# Neural-network predictions (not first-principles results)

## PtV5O2 [I4/mcm]
ML-DFT (r2SCAN) results
resistivity ρ at 300 K: 86 μΩ cm

## non-crystalline (ZnO)0.839(Ga2O3)0.075(WO3)0.043(MgO)0.043
ML-r2SCAN+rVV10 results
remark: a learned potential made the glass
formation energy per atom: -1.73 eV/atom

## Ga3Eu3Sr2Ge11 [Cmmm]
ML-DFT (r2SCAN) results
plasma energy: 2.10 eV

## Ga7Co3 [Im-3m]
ML-DFT (r2SCAN) results
plasma energy: 3.01 eV

## ZrAc4Sb5 [I4/m]
ML-DFT (r2SCAN) results
remark: without LO-TO splitting
top zone-centre optical mode: 146 cm^-1

## non-crystalline (TiO2)0.864(Nb2O5)0.102(Ta2O5)0.034
ML-r2SCAN with HSE06's shift results
remark: a learned potential made the glass; this method failed a lab check
estimated Tauc-plot optical bandgap: 4.04 eV

## AlCu5Si2 [Pbam]
ML-DFT (r2SCAN) results
enthalpy of formation: -0.02 eV/atom

## hexagonal YSi2(10-10)/PbZrO3(001) interface
ML-r2SCAN+rVV10 with HSE06 band edges results
remark: this method failed a lab check
Schottky barrier Φn: 0.64 eV

## In0.75Al0.25As0.8125P0.1875/InAs0.875Sb0.125 on Al0.625Ga0.375Sb(001)
ML-HSE06 + SOC results
remark: this method failed a lab check
VBO (In0.75Al0.25As0.8125P0.1875 − InAs0.875Sb0.125): -0.17 eV

## non-crystalline Si43C38N19 (mass density 2.909 g cm⁻³)
ML-r2SCAN+rVV10 results
remark: a learned potential made the glass
formation energy per atom: -0.11 eV/atom

## Rh2Ag2In2Y3Ba3 [P4/mmm]
ML-DFT (r2SCAN) results
enthalpy of formation: -0.47 eV/atom

## Ti2AlRbN4 [R-3m], (10-14)-oriented surface, from the bulk band edges
ML-DFT (r2SCAN) results
IP: 3.42 eV